About these data: all values are estimated by a machine-learned model of the named method and are neither calculated nor measured. Some random noise has been added.

Within the ML-DFT-r2SCAN approximation, the dopant segregation energy (best interface site relative to the semiconductor interior, negative if the interface is preferred) for the a-Ta0.6Si0.4O2.3/Si(001) heterointerface hosting P at a site normally held by Si (remark: an idealized interface; a learned potential made the glass) takes the value about -0.5 eV.
Within ML-DFT-r2SCAN, the energy of segregation (dopant at the optimal interface site minus dopant in the semiconductor) for Te substituting for Ge at the alpha-FeSi2/Ge(001) interface (remark: an idealized interface) comes to -2.3 eV.
We report the ML-DFT-r2SCAN segregation energy (minimum dopant energy over interface sites minus its energy within the semiconductor) for In substituting for Ge at the a-La2O3/Ge(001) interface (remark: an idealized interface; a learned potential made the glass) as about -0.33 eV.
ML-DFT-r2SCAN | substitutional Sb at an interface site in the a-Ta0.6Si0.4O2.3/Si(001) stack (remark: an idealized interface; a learned potential made the glass) | interface segregation energy (lowest-energy interface site minus semiconductor bulk site) | -0.35 eV
In this work, the minimum segregation energy (interface minus semiconductor interior, at the most favourable site) for the a-TiO2/Si(001) interface with Bi on the Si sublattice (remark: an idealized interface; a learned potential made the glass) at the ML-DFT-r2SCAN level is -1.0 eV.
